Machine-learning estimates, not calculations

When C2 Ni5Ge3(100) on I41/amd Mg2NF(001) is calculated with ML-estimated r²SCAN+rVV10 (remark: this method failed a lab check: work of separation), the ideal work of separation is 1.56 J m-2.